Properties predicted by machine learning for materials that may not exist (not first-principles results).

When Sc₆Ge₂SbTe₃ (Pm, monoclinic) is calculated with ML-r2SCAN, the bulk modulus is 70 GPa. When the ScPt₃(110)/trigonal SiO₂(01-11) interface is calculated with ML-r2SCAN+rVV10 with HSE06 band edges (remark: this method failed a lab check), the electron barrier is 3.71 eV.